Estimated by a model fitted to DFT

film of tetragonal TiAl(001) on tetragonal LaCuOSe(102) by estimated r2SCAN+rVV10 (remark: this method failed a lab check: work of separation) => work of interfacial separation 2.44 J m⁻²
P6/mmm NbB2(10-11) on P63/mmc Ti2AlC(0001) by estimated r2SCAN+rVV10 => work of interfacial separation 4.46 J m⁻²